Surrogate-model predictions

ferroelectric orthorhombic HfO2, S in place of one O atom next to Si at a Hf site by surrogate HSE06 (remark: shallow levels aren't counted) → (+4/+2) level measured from the valence band maximum 1.85 eV
HfZrO4 (Pc), Hf_O-H_i complex, an ordered alloy by ML-predicted HSE06 (remark: shallow levels aren't counted) → transition level above valence band (+5/+3) 2.9 eV
zinc-blende GaAs, selenium substituting for arsenic beside an O_As substitution by estimated HSE06 (remark: shallow levels aren't counted) → transition level for +2/0 relative to the VBM 0.54 eV